chromium in platinum at 750 K was studied in ML-r²SCAN, where its free energy change per solute atom on segregation from the bulk to grain boundaries equals 0.1 eV.

Zn6In6Ni4Ge4Pd5 (space group Pm) was studied in ML-r²SCAN, where its predicted E_g equals 0.0 eV.

Within ML-r²SCAN, amorphous Li46Hf9Se45 (remark: a learned potential made the glass) is found to have a total dielectric constant (electronic + ionic) of 13.

Within ML-r2SCAN+rVV10, AgSi₁₅Po₁₆ (space group P-6m2, #187) is found to have a predicted E_g of 0.0 eV.

A H interstitial in BeTe (space group P6₃mc, #186) (at the allowed chemical potentials that minimize its formation energy) was studied in ML-r2SCAN with HSE06 band edges (remark: further charges may be stable), where its energy of defect formation with the Fermi level at the gap centre equals 1.6 eV.

ZrC on AlGaAs2(110) was studied in ML-r²SCAN, where its interfacial energy equals 0.5 J m-2.

Within ML-HSE06 with spin–orbit coupling, the In₀.₃₁₂₅Ga₀.₆₈₇₅As/In₀.₃₇₅Ga₀.₆₂₅P interface on InP(001) (remark: this method failed a lab check) is found to have a VBM of In₀.₃₁₂₅Ga₀.₆₈₇₅As relative to In₀.₃₇₅Ga₀.₆₂₅P of 0.3 eV.

Within ML-r2SCAN with HSE06 band edges, a Sb dopant on a Cu site in o-CsCu₅S₃ (remark: further charges may be stable) is found to have a trap level E_t − E_v (1+/0) of 0.4 eV.

amorphous Co₀.₅₄Ni₀.₂₇Ta₀.₁₉ was studied in ML-r²SCAN (remark: a learned potential made the glass), where its ρ equals 11.3 g/cc.

The (011) surface of In₃Co₄Ge₂Si₂ (space group Immm, #71) was studied in ML-r²SCAN, where its work function Φ equals 4.4 eV.

a cubic Ni₃Ge(111)/SiC(110) [F-43m] stack was studied in ML-r2SCAN+rVV10 with HSE06 band edges (remark: this method failed a lab check), where its n-type barrier height equals 0.7 eV.

the CaPb₃–InAs(110) interface was studied in ML-r²SCAN, where its interfacial energy equals -0.1 J m-2.

ordered Ca₄Al₁.₈Ga₁.₂Ni (space group Pmm2, #25) was studied in ML-r²SCAN, where its plasma energy ħω_p equals 2.1 eV.

Within ML-r²SCAN, Ag₃Al₂F₉ (space group C2/c, #15) is found to have an incompressibility of 66 GPa.

A neutral O vacancy defect in Pb₂ZnTeO₆ (space group C2/c, #15) (under oxygen-rich conditions) was studied in ML-r²SCAN, where its energy of formation equals 2.6 eV.

Within ML-HSE06 with spin–orbit coupling, the GaAs₀.₀₆₂₅Sb₀.₉₃₇₅/InAs₀.₂₅P₀.₇₅ interface on InAs₀.₂₅P₀.₇₅(110) (remark: this method failed a lab check) is found to have a CBM of InAs₀.₂₅P₀.₇₅ relative to GaAs₀.₀₆₂₅Sb₀.₉₃₇₅ of -0.6 eV.

the La₀.₅Y₀.₅ScO₃/Ba₀.₅Pb₀.₅HfO₃ interface on La₀.₅Y₀.₅ScO₃(001) was studied in an ML model of a dielectric-dependent hybrid with spin–orbit coupling (remark: this method failed a lab check), where its CBM of Ba₀.₅Pb₀.₅HfO₃ relative to La₀.₅Y₀.₅ScO₃ equals -1.9 eV.

Cu3Se2 on AlN(000-1) was studied in ML-r²SCAN, where its interfacial energy equals 1.6 J m-2.

the In–β-Ga₂O₃(010) interface was studied in ML-r2SCAN with HSE06 band edges (remark: this method failed a lab check), where its n-type barrier height equals 0.8 eV.

BeNi₄SnTe₃Se₃ (space group Pm, #6) was studied in ML-HSE, where its predicted E_g equals 0.0 eV.

FeScTaO₅ (space group Pmmm, #47) was studied in ML-r2SCAN+U (remark: without LO-TO splitting), where its highest Γ-point phonon frequency equals 839 cm^-1.

Within ML-r2SCAN+rVV10, the Co(0001)/TiC(001) interface (remark: this method failed a lab check) is found to have a work of interfacial separation per unit area of 3.3 J m-2.

Within ML-r2SCAN+rVV10, amorphous S35Se65 (remark: a learned potential made the glass) is found to have a ρ of 3.5 g/cc.

Within ML-HSE06 with spin–orbit coupling, the GaAs₀.₄₃₇₅Sb₀.₅₆₂₅/Al₀.₄₃₇₅Ga₀.₅₆₂₅As₀.₇₅P₀.₂₅ interface on GaAs(001) (remark: this method failed a lab check) is found to have a VBM of GaAs₀.₄₃₇₅Sb₀.₅₆₂₅ relative to Al₀.₄₃₇₅Ga₀.₅₆₂₅As₀.₇₅P₀.₂₅ of 1.1 eV.